These calculated values have been blurred a little, so none is exact

monoclinic HfO2, O vacancy beside Sc on the Hf site / approximate HSE06 / charge-conserving binding energy for Sc_Hf(-1) + v_O(-1) → Sc_Hf–v_O(-2): 0.08 eV
4H-SiC (P63mc), F on C's site next to Sc on Si's site / approximate HSE06 / neutral complex dissociation energy: 4.38 eV